Machine-learning estimates, not calculations

β-Ba₂TiO₄(101̄) on a perovskite GdScO₃(100) substrate / ML-predicted r2SCAN+rVV10 / work of separation (WoS): 1.66 J/m2
rock-salt TbAs(100) on a CdSb-type ZnAs(010) substrate / ML-predicted r2SCAN+rVV10 (remark: this method failed a lab check: work of separation) / work of separation (WoS): 0.87 J/m2
P6/mmm AlB2(0001) on Pnma SrZnO2(001) / ML-predicted r2SCAN+rVV10 (remark: this method failed a lab check: work of separation) / work of separation (WoS): 1.6 J/m2
P42/mnm Ti2N(110) on P42/nmc Nb4O5(201) / ML-predicted r2SCAN+rVV10 / work of separation (WoS): 3.12 J/m2
P4/mmm TiAl(001) on Pnma SrZrO3(010) / ML-predicted r2SCAN+rVV10 (remark: this method failed a lab check: work of separation) / work of separation (WoS): 2.66 J/m2
cubic BaMoO₃(110) on a fcc Pt(100) substrate / ML-predicted r2SCAN+rVV10 / work of separation (WoS): 2.02 J/m2
Ir(111) on ThO2(110) (fluorite structure) / ML-predicted r2SCAN+rVV10 (remark: this method failed a lab check: a work of adhesion's change between two substrates) / interfacial cleavage energy: 1.35 J/m2
rutile IrO₂(100) on a NaCl-type ThSe(100) substrate / ML-predicted r2SCAN+rVV10 / work of separation (WoS): 4.45 J/m2
orthorhombic LaRh(111) on a cubic BaMoO₃(100) substrate / ML-predicted r2SCAN+rVV10 / work of separation (WoS): 2.73 J/m2
orthorhombic V₂B₃(010) on a hexagonal InN(112̄0) substrate / ML-predicted r2SCAN+rVV10 (remark: this method failed a lab check: work of separation) / work of separation (WoS): 3.06 J/m2
C54-type TiSi₂(010) with a Pt₃Sn(111) overlayer / ML-predicted r2SCAN+rVV10 (remark: this method has passed no lab check, and failed one on pairs that react) / interfacial cleavage energy: 3.57 J/m2
monoclinic ZrTe₃(001) on a δ-ZnCl₂(110) substrate / ML-predicted r2SCAN+rVV10 (remark: this method failed a lab check: work of separation) / work of separation (WoS): 0.2 J/m2